CdCsAsS3 (space group P2_1/c, monoclinic) was studied in ML-r²SCAN+rVV10, where its predicted band-gap energy equals 2.77 eV.
monoclinic Sm2O3 was studied in ML-DFT (r2SCAN) (remark: without LO-TO splitting), where its ω_max(Γ) equals 583 cm⁻¹.
H28C23N4O6 (space group P21/m) was studied in ML-r²SCAN+rVV10, where its formation enthalpy equals -0.23 eV per atom.
Within ML-r²SCAN+rVV10, amorphous Al70Mg30 oxide (remark: a learned potential made the glass) is found to have a formation energy of -3.15 eV per atom.